These calculated values have been blurred a little, so none is exact.

Here the segregation energy at the most favorable site for the Ta(Ir) alloy at 550 K is given by approximate DFT-r2SCAN as -0.20 eV.
Applied to the Pd(Sr) alloy at 400 K, approximate DFT-r2SCAN gives the segregation energy at the most favorable site as -1.31 eV.
For Fe in Ru at 800 K, we find the approximate DFT-r2SCAN segregation energy at the most favorable site to be about -0.38 eV.
The table lists the approximate DFT-r2SCAN segregation energy at the most favorable site for Au in Ru at 900 K as -1.05 eV.
According to approximate DFT-r2SCAN, the segregation energy at the most favorable site for the W(Mg) alloy at 900 K equals about -1.1 eV.
Approximate DFT-r2SCAN puts the segregation energy at the most favorable site for the Au(Ti) alloy at 750 K at -0.2 eV.
Within the approximate DFT-r2SCAN approximation, the segregation energy at the most favorable site for the Cu(O) alloy at 600 K takes the value about -1.2 eV.
Checked the approximate DFT-r2SCAN segregation energy at the most favorable site for Ti in Co at 650 K and got -0.9 eV.
Our approximate DFT-r2SCAN estimate of the segregation energy at the most favorable site for the Ta(B) alloy at 550 K is -3.3 eV.
For Sb in Ni at 600 K, the segregation energy at the most favorable site at the approximate DFT-r2SCAN level of theory is about -1.15 eV.
For the segregation energy at the most favorable site of the Co(La) alloy at 650 K, approximate DFT-r2SCAN yields -3.32 eV.
At the approximate DFT-r2SCAN level, the segregation energy at the most favorable site for Nb in Cu at 500 K is -1.0 eV.
Property: segregation energy at the most favorable site; system: Cr in Pt at 900 K; approximate DFT-r2SCAN value: -0.48 eV.
For the segregation energy at the most favorable site of the Ir(Zn) alloy at 900 K, approximate DFT-r2SCAN yields -0.31 eV.
When Ta in Rh at 550 K is treated with approximate DFT-r2SCAN, the segregation energy at the most favorable site is about -0.7 eV.
